At the ML-HSE06 with spin–orbit coupling level, the AlxGa1−xAs (x = 0.0625)/Zn0.1875Mg0.8125S0.75Se0.25 heterojunction, coherently strained to (001)-oriented InP (remark: this method failed a lab check) shows a valence band offset of the first layer with respect to the second layer of 1.98 eV.
According to ML-r2SCAN+rVV10, a-Nb-N (30 at.% N, balance Nb, ρ = 2.255 g/cm³) (remark: a learned potential made the glass) has a Young's modulus E of 200 GPa.
According to ML-r2SCAN+rVV10, AgScTe2 (space group Fd-3m) has a directionally averaged lattice thermal conductivity κ_l at 300 K for a monoisotopic composition (Peierls–Boltzmann equation, r2SCAN) of 1.02 W/m·K.
According to ML-r2SCAN+rVV10, monolayer BiOBr on Al(111) has a W_ad (unrelaxed) of 0.29 J m-2.